Machine-learning estimates, not calculations

Q: What does ML-r²SCAN+rVV10 give for Hf$_3$Ge(100) [P4$_2$/n]/Mg(10$\bar{1}$0) [P6$_3$/mmc]?
A: The ideal work of separation (W$_{sep}$) is 2.23 J/m².

Task: estimate the ML-r²SCAN+rVV10 result for TiN(100) [Fm$\bar{3}$m]/Ti$_3$AlN(110) [Pm$\bar{3}$m].
Answer: ideal work of separation (W$_{sep}$) 3.63 J/m²

Q: What does ML-r²SCAN+rVV10 give for Pmmn RuB2(110) on I-42d MgGeP2(110) (remark: this method failed a lab check: work of separation)?
A: The ideal work of separation (W$_{sep}$) is 2.12 J/m².

Q: What does ML-r²SCAN+rVV10 give for NdZn(110) [Pm$\bar{3}$m]/Ru(10$\bar{1}$0) [P6$_3$/mmc]?
A: The ideal work of separation (W$_{sep}$) is 3.84 J/m².

Task: estimate the ML-r²SCAN+rVV10 result for Pa-3 PdAs2(111) on P63/mmc Os(0001).
Answer: ideal work of separation (W$_{sep}$) 3.37 J/m²

Task: estimate the ML-r²SCAN+rVV10 result for TaIr$_3$(110) [Pm$\bar{3}$m]/Nb$_3$B$_2$(110) [P4/mbm].
Answer: ideal work of separation (W$_{sep}$) 5.41 J/m²

Task: estimate the ML-r²SCAN+rVV10 result for CuAu$_3$(100) [Pm$\bar{3}$m]/Al(100) [Fm$\bar{3}$m].
Answer: ideal work of separation (W$_{sep}$) 3.46 J/m²

Task: estimate the ML-r²SCAN+rVV10 result for AgAlSe$_2$(110) [I$\bar{4}$2d]/CdBr$_2$(0001) [P6$_3$mc] [4H polytype].
Answer: ideal work of separation (W$_{sep}$) 0.18 J/m²

Task: estimate the ML-r²SCAN+rVV10 result for Pm-3m TmIn3(100) on Pm-3m TbMg(110).
Answer: ideal work of separation (W$_{sep}$) 1.99 J/m²

Q: What does ML-r²SCAN+rVV10 give for ScB$_{12}$(100) [Fm$\bar{3}$m]/InN(10$\bar{1}$0) [P6$_3$mc] (remark: this method failed a lab check: work of separation)?
A: The ideal work of separation (W$_{sep}$) is 2.48 J/m².

Q: What does ML-r²SCAN+rVV10 give for ScS(100) [Fm$\bar{3}$m]/PdSb$_2$(110) [Pa$\bar{3}$]?
A: The ideal work of separation (W$_{sep}$) is 1.28 J/m².

Task: estimate the ML-r²SCAN+rVV10 result for Hf(0001) [P6$_3$/mmc]/RuTe$_2$(111) [Pa$\bar{3}$] (remark: this method failed a lab check: work of separation).
Answer: ideal work of separation (W$_{sep}$) 2.98 J/m²